Estimates, from a fitted model

# ML-estimated refractive index; ML-estimated thermal conductivity [W/(cm K)]; ML-estimated Debye temperature [K]; ML-estimated modulus of elasticity [GPa]; ML-estimated static relative permittivity
Sn6Fe2Be3O18: 2.06 0.099 580 251 15.4
NiCs3F5: 1.47 0.0105 190 33.0 6.4
Ba2CS3Br2: 1.98 0.0093 180 29.2 9.3
KBe2BCl2O3: 1.53 0.0348 410 62 4.59
CaTa2.63Nb1.37O11: 2.19 0.0214 410 160 40.0
Mg0.0333Ca0.0018Zr0.035Al0.93N: 2.16 0.173 880 280 10.8
TlInSe0.1S1.9: 2.78 0.0066 170 40.0 37.4
Zn0.0493Cd0.9367Te0.755Bi0.259: 3.17 0.0111 150 37.8 14.2
Rh11.8Co0.2TiO20: 3.46 0.096 460 203 16.3
SrZnSi2O6: 1.72 0.0288 510 142 8.6
Cu2CeSr2TlSe7: 3.26 0.0074 210 56 18.6
CoH4CF3: 1.49 0.0198 350 32.1 4.34
caesium selenide (Cs2Se): 2.04 0.0078 110 15.3 7.3
MnCa2Na4C4O14: 1.67 0.0210 440 68 8.1
K4VNO3: 1.79 0.0131 290 39.5 8.9
La3Ge2S8Cl: 2.40 0.0104 270 62 13.9
Tb4Li5Si4O16F: 1.74 0.0233 530 149 10.4
Ca2HfF8: 1.47 0.0208 380 92 9.1
CrSb8Te13Cl: 4.83 0.0076 170 44.7 101
monoclinic BrFeSbSe2 (C2/m, no. 12): 3.30 0.0125 180 37.1 23.7
Ba0.552Cd0.273Ni0.0035Sr0.1715F2: 1.49 0.0130 290 69 10.9
Ca0.114Pb0.266Ni0.31Ba0.31F2: 1.59 0.0118 300 73 11.8
Co5Ho3O12: 2.36 0.062 500 236 12.5
LiCsTeO4: 1.64 0.0165 240 40.6 6.9